A machine-learned model estimated all of the following values to approximate the stated functional; they are not calculations or measurements. Some random noise has been added.

With the ML-estimated r2SCAN functional, the relaxed work of separation (impurity left on the energetically preferred surface) for magnesium(0001) on titanium carbide (001) with fluorine at 8.8 atoms per nm² where the two meet (remark: not checked against measurements) works out to 1.5 J/m^2.
We consider a single molybdenum interstitial at the boundary between germanium(100) and a film of gold (fcc) (remark: an idealized interface), for which the ML-estimated r2SCAN solute segregation energy (energy with the dopant at its preferred interface site less that with it in the semiconductor) is -1.9 eV.
What does ML-estimated r2SCAN+rVV10 give for the film-substrate work of separation (including relaxation, with the impurity remaining on the surface where it is more stable) of ruthenium aluminide (110) in contact with yttrium oxyfluoride (0001) across an interface containing 0.38 ML of nitrogen (remark: this method failed a lab check: a work of adhesion's change between two substrates)? about 0.5 J/m^2.
We report the ML-estimated r2SCAN segregation energy for the hafnium interstitial at the interface that silicon(110) forms with hafnium digermanide (C49) (remark: an idealized interface) as about -2.6 eV.
Checked the ML-estimated HSE06 binding energy (positive if they attract) (between neutral defects) for the aluminum–zinc complex (Al_i–Zn_i) in sinoite (Si2N2O) and got 2.21 eV.
According to ML-estimated HSE06, the association energy (neutral pair from neutral constituents, positive means attraction) for Te on O's site next to interstitial Sc in ceria (CeO2) (Fm-3m) equals about -0.3 eV.
ML-estimated r2SCAN puts the bulk-to-interface transfer energy (dopant energy at the best interface site minus that in the semiconductor) for a single zinc interstitial at the interface of gadolinium (hcp) on SiGe(100) (remark: an idealized interface) at -2.3 eV.
Note on the Cd_Ga–Taᵢ pair in CuAu-I ordered InGaAs₂ (modeled as an ordered alloy): complex binding energy (energy released on pairing) for neutral pair from neutral constituents with ML-estimated HSE06 is about 1.57 eV.
The ML-estimated HSE06 prediction for the binding energy (positive if they attract) (between neutral defects) of a Nb atom occupying a Zn lattice site neighboring a Se atom occupying a Te lattice site (Nb_Zn–Se_Te) in ZnTe (F4̄3m) is about 0.14 eV.
Method: ML-estimated HSE06; property: Eb (positive if bound) for neutral pair from neutral constituents; structure: N on F's site next to Y on Ca's site in CaF2 (Fm-3m); value: 4.7 eV.
